Surrogate-model predictions

- ZnTe, migration of the B interstitial, charge state 0: ML-r²SCAN migration barrier 0.67 eV
- AlN, P$_\text{Al}$-Ni$_\text{i}$ complex: estimated HSE06 (remark: shallow levels aren't counted) charge-state transition level (+3/+2) referenced to the VBM 1.01 eV
- Si2N2O in Cmc21, F on N's site next to O on N's site: estimated HSE06 association energy (energy cost of separating the pair) for E$_F$ at the VBM -1.29 eV
- baddeleyite (ZrO$_2$), B$_\text{Zr}$-Zn$_\text{Zr}$ complex: ML-predicted HSE06 association energy (energy cost of separating the pair) for (B$_\text{Zr}$–Zn$_\text{Zr}$)[0] from B$_\text{Zr}$[0] + Zn$_\text{Zr}$[0] 1.32 eV
- rhombohedral LaAlO$_3$ in No. 167, Ta$_\text{Al}$-H$_\text{i}$ complex: estimated HSE06 (remark: shallow levels aren't counted) charge-state transition level (+3/+1) referenced to the VBM 3.54 eV
- α-Al$_2$O$_3$, As$_\text{O}$-Cr$_\text{i}$ complex: ML-predicted HSE06 association energy (energy cost of separating the pair) for (As$_\text{O}$–Cr$_\text{i}$)[-1] from As$_\text{O}$[-1] + Cr$_\text{i}$[0] 0.78 eV
- tetragonal SnO in No. 129, migration of the Nb interstitial, charge state +3: ML-predicted r²SCAN migration barrier 1.1 eV
- HfSiO$_4$ in No. 141, La$_\text{Si}$-Y$_\text{Hf}$ complex: ML-HSE06 association energy (energy cost of separating the pair) for (La$_\text{Si}$–Y$_\text{Hf}$)[-2] from La$_\text{Si}$[-1] + Y$_\text{Hf}$[-1] -0.33 eV
- Si, Li interstitial defect complexed with a vanadium interstitial defect: ML-estimated HSE06 association energy (energy cost of separating the pair) for (Li$_\text{i}$–vanadium$_\text{i}$)[0] from Li$_\text{i}$[+1] + vanadium$_\text{i}$[0] + e⁻ 0.65 eV
- monoclinic HfO2 in P21/c, Be on Hf's site next to W on Hf's site: surrogate HSE06 association energy (energy cost of separating the pair) for (Be$_\text{Hf}$–W$_\text{Hf}$)[-3] from Be$_\text{Hf}$[-2] + W$_\text{Hf}$[-1] -0.21 eV
- 2H-MoS$_2$ in No. 194, C$_\text{S}$-Te$_\text{S}$ complex: ML-predicted HSE06 (remark: shallow levels aren't counted) charge-state transition level (0/-1) referenced to the VBM 0.74 eV
- MgO, P$_\text{O}$-C$_\text{i}$ complex: ML-HSE06 association energy (energy cost of separating the pair) for neutral pair from neutral constituents 2.67 eV
- CuAu-I ordered InGaAs$_2$, W$_\text{In}$-Zn$_\text{In}$ complex, chemically ordered alloy: estimated HSE06 (remark: shallow levels aren't counted) charge-state transition level (+2/+1) referenced to the VBM 0.31 eV
- α-quartz SiO2 in P3221, vacancy of Si next to interstitial Na: ML-predicted HSE06 (remark: shallow levels aren't counted) charge-state transition level (0/-1) referenced to the VBM 2.73 eV
- CaF$_2$ in No. 225, C$_\text{Ca}$-Te$_\text{F}$ complex: surrogate HSE06 (remark: shallow levels aren't counted) charge-state transition level (-1/-3) referenced to the VBM 7.21 eV
- diamond-cubic Ge in Fd-3m, interstitial Ge next to interstitial Ge: estimated HSE06 association energy (energy cost of separating the pair) for E$_F$ at the VBM 0.39 eV